Estimates, from a fitted model

ML-estimated hardness H [GPa]
BeP<sub>2</sub> (Pnnm) = 10.0
Rb<sub>3</sub>Se<sub>2</sub> = 0.59
CuEuS<sub>3</sub>Tb (Pnma) = 2.30
MnLi<sub>2</sub>Se<sub>2</sub> = 1.60
Ti<sub>0.65</sub>V<sub>0.35</sub>C = 32.7
Co<sub>3</sub>AlC = 7.8
Ir3Ge2 = 8.6
Gd4Ti(SeTe)4 = 2.12
Pt<sub>3</sub>Nb<sub>2</sub> = 5.0
PtCu<sub>2</sub>Mn = 3.08
Rh<sub>0.97</sub>Zn<sub>0.03</sub> = 1.28
In<sub>2</sub>Pd = 2.74
Cr<sub>2</sub>LiO<sub>4</sub> = 9.1
Ti0.34Al0.66N = 24.8
SrLi<sub>1.51</sub>Cd<sub>11.49</sub> = 1.74
Ni<sub>12.75</sub>Co<sub>4.25</sub>S<sub>18</sub> = 2.72